Output of a DFT surrogate for materials that may not exist (not first-principles results):

* amorphous H57Y43 oxide: ML-r²SCAN+rVV10 (remark: a learned potential made the glass) formation energy E_f -2.9 eV/atom